Crystal & Symmetry & Theory & Result \\
\hline
MgTaGePdRh3 & Amm2 & ML-r²SCAN & plasma frequency 2.6 eV \\
(01-13)-oriented GdLi3As2 surface & P-3m1 & ML-r²SCAN & surface energy 0.8 J/m2 \\
BaTiGeW2O11 & Pma2 & ML-r²SCAN & formation energy -2.6 eV/atom \\
(01-12)-oriented Sn2AlZn2 surface & P-3m1 & ML-r²SCAN & work function 4.3 eV \\